Estimated by a model fitted to DFT

With estimated r2SCAN, we obtain for Pd migration by the interstitial mechanism in Cu2O in Pn-3m (cuprite, charge +3) a migration barrier of 0.81 eV. With estimated r2SCAN, we obtain for vacancy-assisted diffusion of substitutional nitrogen on carbon sites in 3C-SiC (singly negative) a migration barrier of 3.77 eV.